At the ML-DFT-r2SCAN level, PtNa₈O₆ (R3̄) shows a predicted change in band gap per unit volumetric strain of -1.81 eV.
According to ML-r²SCAN+U, MnCr3(AsO4)6 (P1) has a predicted change in band gap per unit volumetric strain of -0.88 eV.